Learned estimates of DFT results for known or invented materials (not simulated directly)

Calculations on La$_{5}$ScMg$_{2}$ (space group I4/mmm, tetragonal) with ML-r2SCAN yield a density of electronic states at ε$_{F}$ of 1.25 per eV per atom.